Values estimated by a neural network for known or invented materials (not first-principles results):

monoclinic Li2O18Pa6S3SiV3 [C2/c]
functional: ML-r²SCAN
largest gap in the vibrational density of states (VDOS): 31 cm^-1

dysprosium aluminate perovskite
functional: ML-r²SCAN
atomization energy per atom: 7.0 eV/atom